Calculated results with some random noise added

α-quartz SiO2, Mg on Si's site next to interstitial Li / approximate HSE06 (remark: the host may rearrange around Mg_Si(0)) / neutral binding energy: 7.34 eV
β-Ga2O3, C on O's site next to interstitial Li / approximate HSE06 (remark: the host may rearrange around C_O–Li_i(+4)) / binding energy (positive if they attract) (C_O(+3) + Li_i(+1) → C_O–Li_i(+4)): -1.05 eV
silicon, complex of a single In atom replacing Si and O at an interstitial site at nearest-neighbour separation / approximate HSE06 / transition level for 0/-1 relative to the VBM: 0.36 eV
SnO2, Pt interstitial in charge state +2, rutile / approximate r2SCAN / migration enthalpy (along [0 0 1]): 1.43 eV
α-Al2O3, hafnium at an aluminum site next to substitutional hafnium on the aluminum sublattice / approximate HSE06 / neutral-state association energy: 1.79 eV
Si2N2O (Cmc21), vacancy-assisted S on N sites (with V_N) carrying total charge +2, orthorhombic / approximate HSE06 (remark: At the highest saddle the closed shell isn't the lowest electronic state) / long-range migration barrier (along [0 0 1]): 5.04 eV
CdTe, vacancy-mediated Na_Cd (V_Cd partner) carrying total charge -3, zinc-blende / approximate HSE06 (remark: The guest and the vacancy have formal charges of one sign, so they may repel, and be kept together only by the definition; In r2SCAN a form with the empty site further from the guest, or the host further rearranged, lies up to 0.2 eV below the lowest compact form) / kinetic barrier to long-range diffusion (in all three dimensions): 1.01 eV
zinc-blende GaAs, B occupying one Ga site as a nearest neighbour of one S atom in place of a host As atom / approximate HSE06 / pair binding energy for a Fermi level at the valence band's top: -0.26 eV
cubic InP (F-43m), phosphorus atom occupying an indium site beside magnesium replacing an indium atom / approximate HSE06 / transition level below conduction band (+1/0): 0.01 eV
3C-SiC, Al substituting for Si and the C_Si substitutional defect side by side / approximate HSE06 (remark: Al_Si(0) may not be converged) / binding energy of the neutral pair: 0.92 eV
baddeleyite (ZrO2), extra F atom between lattice sites paired with Nb at a site normally held by Zr at nearest-neighbour distance / approximate HSE06 (remark: Nb_Zr–F_i can rearrange into a lower defect; F_i can rearrange into a lower defect) / binding energy (positive if they attract) (Nb_Zr(0) + F_i(-1) → Nb_Zr–F_i(-1)): 0.39 eV
GeO2 (P42/mnm), Sc migration by the vacancy mechanism, rutile, on Ge's site, paired with a vacancy of Ge, charge -5 / approximate HSE06 (remark: The guest and the vacancy have formal charges of one sign, so they may repel, and be kept together only by the definition) / activation energy for migration (along [0 0 1]): 2.74 eV
bixbyite Y2O3, F-on-O substitution with F substituting for O as its nearest neighbour / approximate HSE06 / transition level for 0/-1 relative to the VBM: 5.15 eV
monoclinic HfO2, first-neighbour pair formed by S occupying one O site and S on the O sublattice / approximate HSE06 (remark: a level of S_O–S_O may be missing) / neutral-state association energy: 0.62 eV
zinc-blende SiGe (F-43m), V_Ge-V_Si pair, an ordered alloy / approximate HSE06 (remark: v_Ge–v_Si(0) can rearrange into a lower defect; v_Ge–v_Si can rearrange into a lower defect; v_Ge(0) can rearrange into a lower defect) / binding energy, neutral complex from neutral partners: 2.1 eV
Si3N4, vacancy-assisted S on N sites (with V_N), q = +2, β-phase / approximate r2SCAN / diffusion barrier (in all three dimensions): 5.06 eV
cuprite Cu2O, Zn on Cu's site next to a vacancy of Cu / approximate HSE06 (remark: the host may rearrange around v_Cu(0)) / binding energy (Fermi level at the valence band's top): 1.07 eV
HfZrO4 (Pc), N_O-Y_Zr pair, an ordered alloy / approximate HSE06 / association energy for N_O(+2) + Y_Zr(-1) → N_O–Y_Zr(+1): 0.86 eV
LiTaO3, +1 state of H on interstitial sites, rhombohedral / approximate r2SCAN / migration barrier (along [1 -1 -1]): 0.96 eV
zinc-blende GaP, vacancy of P next to interstitial H / approximate HSE06 (remark: v_P–H_i(-2) can rearrange into a lower defect; v_P–H_i can rearrange into a lower defect; v_P can rearrange into a lower defect) / binding energy (positive if they attract) (v_P(-1) + H_i(-1) → v_P–H_i(-2)): 1.16 eV
ZnTe (F-43m), single H interstitial directly beside P on the Te sublattice / approximate HSE06 / binding energy (attraction positive) for P_Te(-1) + H_i(+1) → P_Te–H_i(0): 1.32 eV
hexagonal La2O3, Sr on La's site / approximate HSE06 / transition level above valence band (0/-1): 0.68 eV
diamond-cubic Ge (Fd-3m), B_Ge-In_Ge complex / approximate HSE06 / binding energy (positive if they attract) (Fermi level at mid-gap): -0.14 eV
bixbyite In2O3, nearest-neighbour pair of one Mg atom in place of a host In atom and Zr occupying one In site / approximate HSE06 / transition level for +1/0 relative to the VBM: 0.1 eV
TiSi2 (Fddd), Cr hopping via vacancies, C54, on Ti's site, paired with a vacancy of Ti / approximate r2SCAN / kinetic barrier to long-range diffusion (along [0 1 1]): 4.21 eV
rhombohedral LaAlO3, Hf on Al's site next to N on O's site / approximate HSE06 / (+2/0) level measured from the valence band maximum: 1.23 eV
wurtzite GaN, C_N-Sn_Ga pair / approximate HSE06 / +1/0 level below the conduction band minimum: 3.3 eV
tungstenite (WS2) (P63/mmc), missing S atom next to a H interstitial / approximate HSE06 / neutral binding energy: 2.16 eV
litharge-type SnO, Na_Sn-V_O complex / approximate HSE06 / binding energy (positive if they attract) (Na_Sn(-1) + v_O(+2) → Na_Sn–v_O(+1)): 0.35 eV
BN (F-43m), one Mg atom in place of a host B atom and the C-on-N substitution on neighbouring sites / approximate HSE06 / binding energy, neutral complex from neutral partners: 1.65 eV
c-BAs, substitutional C on the As site with a single C atom replacing As as its nearest neighbour / approximate HSE06 / binding energy for C_As(-1) + C_As(-1) + 2 h⁺ → C_As–C_As(0): 0.45 eV
2H-MoS2 (P63/mmc), single Mo vacancy next to the Ta-on-Mo substitution / approximate HSE06 / binding energy of the 0 complex: 0.92 eV